# Surrogate-model predictions (not first-principles results)

compound & space group & method & V/N [A^3/atom] \\
\hline
Na₂Be₃H₄RuRh & R3c, no. 161 & ML-r2SCAN & 10.2 \\